# A fitted model's guesses for real and hypothetical materials (not first-principles results)

[ML-r2SCAN] Zn48In6FeIr3 (R3m): reflectance at the dip = 68.1 %
[ML-r2SCAN] ZrPd9Al2 (P4/mmm): reflectance at the dip = 55.7 %